Machine-learning estimates, not calculations

At the estimated hybrid DFT (HSE06) level, Sb on In's site next to interstitial Na in zinc-blende InP (F-43m) (remark: shallow levels aren't counted) shows a (2+/3+) defect level below the bottom of the conduction band of 0.93 eV.

At the ML-predicted hybrid DFT (HSE06) level, the Sc<sub>Ga</sub>–Ta<sub>Ga</sub> center in wurtzite gallium nitride (remark: shallow levels aren't counted) shows a (1+/2+) defect level below the bottom of the conduction band of 0.76 eV.

At the ML-estimated hybrid DFT (HSE06) level, the Mo<sub>Ga</sub>–Re<sub>Ga</sub> center in β-gallium oxide shows an E<sub>bind</sub> (Fermi level at the host's own trapped hole's level, isolated defects minus complex) of -3.72 eV.

According to surrogate hybrid DFT (HSE06), Fe on Al's site next to Mg on Al's site in wurtzite AlN (P63mc) has an E<sub>bind</sub> (E<sub>F</sub> at the CBM, isolated defects minus complex) of -0.5 eV.